Surrogate-model predictions

{"formula": "Pm-3m LiTl(111) on R-3m KNdS2(10-14)", "xc": "ML-predicted r2SCAN+rVV10", "remark": "this method failed a lab check: work of separation", "work of interfacial separation [J/m²]": 0.73}
{"formula": "SiS2(010) with a ScRh3(100) overlayer", "xc": "ML-predicted r2SCAN+rVV10", "remark": "this method failed a lab check: work of separation", "work of interfacial separation [J/m²]": 2.43}
{"formula": "Pnma PtSi(100) on P3121 Te(10-10)", "xc": "ML-predicted r2SCAN+rVV10", "remark": "this method failed a lab check: work of separation", "work of interfacial separation [J/m²]": 1.54}
{"formula": "Pnnm In4Te3(010) on P21/m ZrS3(001)", "xc": "ML-predicted r2SCAN+rVV10", "work of interfacial separation [J/m²]": 0.21}
{"formula": "Fm-3m SrCl2(111) on C2/m In2Ge2O7(110)", "xc": "ML-predicted r2SCAN+rVV10", "work of interfacial separation [J/m²]": 0.51}
{"formula": "Cr(110)/Pd2Si(0001) (Fe2P structure) interface", "xc": "ML-predicted r2SCAN+rVV10", "remark": "this method has passed no lab check, and failed one on pairs that react", "work of separation (WoS) [J/m²]": 3.33}
{"formula": "Li2O(111) with a Sn(101) overlayer", "xc": "ML-predicted r2SCAN+rVV10", "remark": "this method failed a lab check: work of separation", "work of interfacial separation [J/m²]": 0.36}
{"formula": "YPO4(110) with a V2GaC(0001) overlayer", "xc": "ML-predicted r2SCAN+rVV10", "remark": "this method failed a lab check: work of separation", "work of interfacial separation [J/m²]": 1.73}
{"formula": "P4/mmm TiAl(101) on P-6m2 GaSe(0001)", "xc": "ML-predicted r2SCAN+rVV10", "remark": "this method failed a lab check: work of separation", "work of interfacial separation [J/m²]": 0.66}
{"formula": "GaAs(111)B with a Th3N4(0001) overlayer", "xc": "ML-predicted r2SCAN+rVV10", "work of interfacial separation [J/m²]": 1.34}
{"formula": "TlCl(110) with a ZnSnP2(110) overlayer", "xc": "ML-predicted r2SCAN+rVV10", "work of interfacial separation [J/m²]": 0.6}
{"formula": "F-43m GaSb(100) on F-43m CuI(100)", "xc": "ML-predicted r2SCAN+rVV10", "work of interfacial separation [J/m²]": 0.77}
{"formula": "Sc(0001)/YF3(001) (β-YF3 structure) interface", "xc": "ML-predicted r2SCAN+rVV10", "remark": "this method failed a lab check: a work of adhesion's change between two substrates", "work of separation (WoS) [J/m²]": 1.4}
{"formula": "I41/amd ThCl4(101) on C2/m MgMoO4(110)", "xc": "ML-predicted r2SCAN+rVV10", "work of interfacial separation [J/m²]": 0.38}
{"formula": "Ba5Ta4O15(0001) with a Zr(0001) overlayer", "xc": "ML-predicted r2SCAN+rVV10", "remark": "this method failed a lab check: work of separation", "work of interfacial separation [J/m²]": 2.01}
{"formula": "Nb(100) with a Pd3Sn(110) overlayer", "xc": "ML-predicted r2SCAN+rVV10", "work of interfacial separation [J/m²]": 4.15}
{"formula": "TiC(100) with a PtIn2(111) overlayer", "xc": "ML-predicted r2SCAN+rVV10", "work of interfacial separation [J/m²]": 1.32}
{"formula": "Fm-3m Cu(100) on F-43m NbRuSb(100)", "xc": "ML-predicted r2SCAN+rVV10", "remark": "this method failed a lab check: work of separation", "work of interfacial separation [J/m²]": 2.5}
{"formula": "ZnV2O6(201) with a CaZn2As2(0001) overlayer", "xc": "ML-predicted r2SCAN+rVV10", "work of interfacial separation [J/m²]": 0.73}
{"formula": "ZnO(0001)B with a CeO2(111) overlayer", "xc": "ML-predicted r2SCAN+rVV10", "work of interfacial separation [J/m²]": 1.45}
{"formula": "Co2Al9(001) with a TiGe2(010) overlayer", "xc": "ML-predicted r2SCAN+rVV10", "work of interfacial separation [J/m²]": 2.39}
{"formula": "I4/mcm BaTe2(112) on R-3m RbSmSe2(10-11)", "xc": "ML-predicted r2SCAN+rVV10", "work of interfacial separation [J/m²]": 0.48}
{"formula": "P-62m Pt2Ge(10-10) on Im-3m Nb(100)", "xc": "ML-predicted r2SCAN+rVV10", "work of interfacial separation [J/m²]": 4.85}
{"formula": "PtSi(100) with a tetragonal MoO2(101) overlayer", "xc": "ML-predicted r2SCAN+rVV10", "work of interfacial separation [J/m²]": 2.04}
{"formula": "LaMg2(111) with a Ti5Al2C3(0001) overlayer", "xc": "ML-predicted r2SCAN+rVV10", "work of interfacial separation [J/m²]": 2.73}
{"formula": "cubic CdS(110) with a CuAlTe2(110) overlayer", "xc": "ML-predicted r2SCAN+rVV10", "work of interfacial separation [J/m²]": 1.15}
{"formula": "Im-3m Nb(110) on Cmcm FeAl6(111)", "xc": "ML-predicted r2SCAN+rVV10", "work of interfacial separation [J/m²]": 3.61}
{"formula": "P213 CoSi(111) on P63mc CdBr2(0001)", "xc": "ML-predicted r2SCAN+rVV10", "remark": "this method failed a lab check: work of separation", "work of interfacial separation [J/m²]": 0.46}
{"formula": "NdZn(110) with a Zr3Si(100) overlayer", "xc": "ML-predicted r2SCAN+rVV10", "work of interfacial separation [J/m²]": 2.66}
{"formula": "Pa(101) with a ScSi(111) overlayer", "xc": "ML-predicted r2SCAN+rVV10", "work of interfacial separation [J/m²]": 2.77}
{"formula": "C2/c LuNbO4(010) on P63mc InN(10-10)", "xc": "ML-predicted r2SCAN+rVV10", "work of interfacial separation [J/m²]": 0.79}
{"formula": "HfSe2(0001) with a TaIrTe4(001) overlayer", "xc": "ML-predicted r2SCAN+rVV10", "remark": "this method failed a lab check: work of separation", "work of interfacial separation [J/m²]": 0.28}